# Machine-learning estimates for real and hypothetical materials (not first-principles results)

amorphous Pb65In16Si16Se3 (at.%) was studied in ML-r²SCAN+rVV10 (remark: a learned potential made the glass), where its elastic modulus (E) equals 31 GPa.
amorphous Hf0.83Mg0.09Al0.08O1.73N0.09 was studied in ML-r²SCAN+rVV10 (remark: a learned potential made the glass), where its elastic modulus (E) equals 153 GPa.
Within ML-r²SCAN+rVV10, amorphous Al64Si25Sr11 oxide (remark: a learned potential made the glass) is found to have an elastic modulus (E) of 103 GPa.
amorphous Zn61Ga33Ge6 oxide was studied in ML-r²SCAN+rVV10 (remark: a learned potential made the glass), where its elastic modulus (E) equals 93 GPa.
Within ML-r²SCAN+rVV10, amorphous Ta57Y32Zr11 oxide (remark: a learned potential made the glass) is found to have an elastic modulus (E) of 106 GPa.
amorphous Fe59Ni8B33 (at.%) was studied in ML-r²SCAN (remark: a learned potential made the glass; the modulus is about 15% above a fully relaxed glass's), where its elastic modulus (E) equals 205 GPa.
amorphous Hf41Y30Al29 oxide was studied in ML-r²SCAN+rVV10 (remark: a learned potential made the glass), where its elastic modulus (E) equals 137 GPa.
Within ML-r²SCAN+rVV10, amorphous S50Al30Ta20 oxide (remark: a learned potential made the glass) is found to have an elastic modulus (E) of 60 GPa.